Estimates from a network trained on simulations for known or invented materials (not simulated directly)

| Crystal | Symmetry | Case | Functional | Remark | Result |
|---|---|---|---|---|---|
| Nb2O7Sr2 | C2/m | - | ML-r²SCAN | without LO-TO splitting | highest zone-center phonon frequency 885 cm-1 |
| AgF6PdRb2 | Fm-3m | - | ML-HSE | - | predicted band gap 0.00 eV |
| Cu host with In solute at T = 850 K | - | - | ML-r²SCAN | - | free energy of segregation to grain boundaries -0.54 eV |
| NaO16Sb3Te4 | P21/m | - | ML-r²SCAN | - | mean electron effective mass 1.05 m_e |
| Al | C2/m | dilute Au solute | ML-r²SCAN+rVV10 | - | heat of solution from its element -0.40 eV |
| 1L-WSSe (Se side down)/Pd(110) interface | - | - | ML-r²SCAN+rVV10 with HSE06 band edges | this method failed a lab check | electron barrier 1.23 eV |
| 1L-HfS2/Ti(11-20) interface | - | - | ML-r²SCAN+rVV10 with HSE06 band edges | this method failed a lab check | electron barrier 0.60 eV |
| Si22.4B5.2Sc4.5Ti2.8O65 glass | - | - | ML-r²SCAN+rVV10 | a learned potential made the glass | density 2.43 g/cm³ |
| SbTeSe glass (atomic ratio Sb:Te:Se = 38:50:12) | - | - | ML-r²SCAN+rVV10 | a learned potential made the glass | density 5.75 g/cm³ |
| Ca2NNa5 | R-3m | - | ML-r²SCAN | - | bulk modulus 14.3 GPa |
| 1L-α-In2Se3 (tetrahedral In down)/V(110) interface | - | - | ML-r²SCAN+rVV10 with HSE06 band edges | this method failed a lab check | electron barrier 0.55 eV |
| amorphous Si72Sc15Ca13 oxide | - | - | ML-r²SCAN | a learned potential made the glass | static dielectric constant 6.40 |
| Mg7O24Sn8Sr | I4mm | V_O migration, ion charge: -2, path: the easiest | ML-r²SCAN on a learned potential's paths | - | migration barrier 1.10 eV |
| 1L-SnS2/Pt(111) interface | - | - | ML-r²SCAN+rVV10 | - | unrelaxed work of separation 1.68 J/m² |
| Br5Cl11CrLi5Ti3 | P-1 | - | ML-r²SCAN+U | - | mean electron effective mass 9.5 m_e |
| BaHoMo4O16Yb | C2/c | (110) slab | ML-r²SCAN | 4f levels left out | ionization energy 7.32 eV |